Calculated results with some random noise added

approximate HSE06 gives a complex of substitutional Cl on the C sublattice and a H atom at an interstitial site in 4H-SiC a binding energy of the neutral pair of 2.69 eV. approximate HSE06 predicts that Ge occupying one Ga site immediately neighbouring Ca on the Ga sublattice in wurtzite GaN has a transition level above valence band (+1/0) of -0.19 eV. approximate HSE06 gives a nearest-neighbor pair of substitutional N on the O sublattice and a Fe_Ga substitution in β-Ga2O3 (remark: the host may rearrange around Fe_Ga–N_O(+4); Fe_Ga–N_O(+4) may not be converged) a binding energy of the complex formed via Fe_Ga(0) + N_O(+4) → Fe_Ga–N_O(+4) of -0.27 eV. approximate HSE06 gives F occupying one O site and La on the Hf sublattice side by side in monoclinic HfO2 (remark: the host may rearrange around F_O–La_Hf(+2); the host may rearrange around La_Hf(+2)) a Fermi-level-dependent binding energy at the host's own trapped hole's level of -0.08 eV. approximate HSE06 gives F occupying one O site as a nearest neighbour of one Nb atom in place of a host Zr atom in monoclinic ZrO2 (P21/c) a thermodynamic +2/+1 level above the valence band of 3.54 eV. approximate HSE06 predicts that substitutional Li on the Al sublattice beside Ge substituting for Al in wurtzite AlN has a pair binding energy at total charge 0 of 0.54 eV. approximate HSE06 gives La at an Al site paired with an Y_Al substitution in α-Al2O3 (remark: some electrons of La_Al–Y_Al(-2) may be the host's own) a binding energy (positive if they attract) (Fermi level at the conduction band's bottom) of 0.68 eV. approximate HSE06 predicts that germanium substituting for silicon paired with substitutional selenium on the silicon sublattice in Si-I has a stabilization energy of the pair in Ge_Si(0) + Se_Si(0) → Ge_Si–Se_Si(0) of -0.08 eV.